Formula & Method & Remark & ΔE_c (insulator relative to the semiconductor) [eV] \\
\hline
amorphous TaGaO4 on monolayer MoS2 & ML-r²SCAN with hybrid band edges & a learned potential made the glass; this method failed a lab check & 1.40 \\
a-Si0.6Dy0.4O1.8 on ML WSe2 & ML-r²SCAN with hybrid band edges & a learned potential made the glass; this method failed a lab check; 4f levels left out & 2.04 \\
amorphous Hf0.6Nb0.4O2.2 on monolayer MoTe2 & ML-r²SCAN with hybrid band edges & a learned potential made the glass; this method failed a lab check & 0.54 \\
amorphous Si0.9Ho0.1O1.95 on Ge & ML-r²SCAN with hybrid band edges & a learned potential made the glass; this method failed a lab check; 4f levels left out & 4.22 \\